# Machine-learning estimates (not calculations)

We ran ML-r2SCAN on amorphous SiO2/HfO2 with an oxide layer of 50% Be and 50% Sn (remark: a learned potential made the glass; this method failed a lab check; the HfO2 is largely crystalline) and found that its shift in threshold voltage is 0.024 V. When an amorphous SiO2/HfO2 gate stack with 75% Ca–25% Dy oxide dipole layer is calculated with ML-r2SCAN (remark: a learned potential made the glass; this method failed a lab check; the HfO2 is largely crystalline), the shift in threshold voltage is -0.770 V. We ran ML-r2SCAN on amorphous SiO2/HfO2 with an oxide layer of 50% Tb and 50% Zr (remark: a learned potential made the glass; this method failed a lab check; the HfO2 is largely crystalline) and found that its shift in threshold voltage is -0.247 V. When an amorphous SiO2/HfO2 gate stack with 50% Rb–50% Tm oxide dipole layer is calculated with ML-r2SCAN (remark: a learned potential made the glass; this method failed a lab check; the HfO2 is largely crystalline), the shift in threshold voltage is -1.160 V. We ran ML-r2SCAN on an amorphous SiO2/HfO2 gate stack with 50% Dy–50% W oxide dipole layer (remark: a learned potential made the glass; this method failed a lab check; the HfO2 is largely crystalline) and found that its shift in threshold voltage is -0.214 V. We ran ML-r2SCAN on an amorphous SiO2/HfO2 gate stack with 50% Al–50% Ge oxide dipole layer (remark: a learned potential made the glass; this method failed a lab check; the HfO2 is largely crystalline) and found that its shift in threshold voltage is 0.121 V. When an amorphous SiO2/HfO2 gate stack with 75% Ba–25% Ra oxide dipole layer is calculated with ML-r2SCAN (remark: a learned potential made the glass; this method failed a lab check; the HfO2 is largely crystalline), the shift in threshold voltage is -1.321 V. When amorphous SiO2/HfO2 with an oxide layer of 75% Ta and 25% Lu is calculated with ML-r2SCAN (remark: a learned potential made the glass; this method failed a lab check; the HfO2 is largely crystalline), the shift in threshold voltage is -0.084 V. We ran ML-r2SCAN on an amorphous SiO2/HfO2 gate stack with 50% Dy–50% Ti oxide dipole layer (remark: a learned potential made the glass; this method failed a lab check; the HfO2 is largely crystalline) and found that its shift in threshold voltage is -0.193 V. When an amorphous SiO2/HfO2 gate stack with 50% B–50% Gd oxide dipole layer is calculated with ML-r2SCAN (remark: a learned potential made the glass; this method failed a lab check; the HfO2 is largely crystalline), the shift in threshold voltage is -0.315 V. We ran ML-r2SCAN on an amorphous SiO2/HfO2 gate stack with 50% La–50% Pa oxide dipole layer (remark: a learned potential made the glass; this method failed a lab check; the HfO2 is largely crystalline) and found that its shift in threshold voltage is -0.347 V. We ran ML-r2SCAN on the a-SiO2/protactinium oxide/a-HfO2 heterostructure with an interlayer cation sheet density of 10.9×10¹⁴ cm⁻² (remark: a learned potential made the glass; this method failed a lab check; the HfO2 is largely crystalline) and found that its shift in threshold voltage is -0.213 V. When an amorphous SiO2/HfO2 gate stack with MoO_x dipole layer is calculated with ML-r2SCAN (remark: a learned potential made the glass; this method failed a lab check; the HfO2 is largely crystalline), the shift in threshold voltage is -0.245 V. We ran ML-r2SCAN on an amorphous SiO2/HfO2 gate stack with 50% Rb–50% Zr oxide dipole layer (remark: a learned potential made the glass; this method failed a lab check; the HfO2 is largely crystalline) and found that its shift in threshold voltage is -1.154 V. When amorphous SiO2/HfO2 with an oxide layer of 50% Tm and 50% Rb is calculated with ML-r2SCAN (remark: a learned potential made the glass; this method failed a lab check; the HfO2 is largely crystalline), the shift in threshold voltage is -1.151 V. We ran ML-r2SCAN on the a-SiO2/mercury oxide/a-HfO2 heterostructure with an interlayer cation sheet density of 3.6×10¹⁴ cm⁻² (remark: a learned potential made the glass; this method failed a lab check; the HfO2 is largely crystalline) and found that its shift in threshold voltage is -0.661 V. We ran ML-r2SCAN on an amorphous SiO2/HfO2 gate stack with 75% Ti–25% Na oxide dipole layer (remark: a learned potential made the glass; this method failed a lab check; the HfO2 is largely crystalline) and found that its shift in threshold voltage is -0.597 V. When an amorphous SiO2/HfO2 gate stack with 75% Ta–25% Mo oxide dipole layer is calculated with ML-r2SCAN (remark: a learned potential made the glass; this method failed a lab check; the HfO2 is largely crystalline), the shift in threshold voltage is -0.286 V. We ran ML-r2SCAN on the a-SiO2/holmium oxide/a-HfO2 heterostructure with an interlayer cation sheet density of 10.9×10¹⁴ cm⁻² (remark: a learned potential made the glass; this method failed a lab check; the HfO2 is largely crystalline) and found that its shift in threshold voltage is -0.340 V. We ran ML-r2SCAN on an amorphous SiO2/HfO2 gate stack with 75% Gd–25% Mg oxide dipole layer (remark: a learned potential made the glass; this method failed a lab check; the HfO2 is largely crystalline) and found that its shift in threshold voltage is -0.439 V. When an amorphous SiO2/HfO2 gate stack with WO_x dipole layer is calculated with ML-r2SCAN (remark: a learned potential made the glass; this method failed a lab check; the HfO2 is largely crystalline), the shift in threshold voltage is -0.222 V. When an amorphous SiO2/HfO2 gate stack with 75% V–25% Eu oxide dipole layer is calculated with ML-r2SCAN (remark: a learned potential made the glass; this method failed a lab check; the HfO2 is largely crystalline), the shift in threshold voltage is -0.255 V. When amorphous SiO2/HfO2 with an oxide layer of 50% Tm and 50% Pr is calculated with ML-r2SCAN (remark: a learned potential made the glass; this method failed a lab check; the HfO2 is largely crystalline), the shift in threshold voltage is -0.440 V. We ran ML-r2SCAN on the a-SiO2/terbium oxide/a-HfO2 heterostructure with an interlayer cation sheet density of 10.9×10¹⁴ cm⁻² (remark: a learned potential made the glass; this method failed a lab check; the HfO2 is largely crystalline) and found that its shift in threshold voltage is -0.410 V.